# Surrogate-model predictions for possibly hypothetical materials (not simulated directly)

Formula  Space group  System  Method  Remark  E_form at the VBM (q = +2) [eV]
monoclinic BaAu₃GaS₄  C2/m  antisite S on the Ga sublattice, optimal growth conditions for forming the defect  ML-r2SCAN with HSE06 band edges  further charges may be stable  2.00
BeSiN2  Pna21  interstitial N, in the growth that favours it most  ML-r2SCAN with HSE06 band edges  further charges may be stable  3.42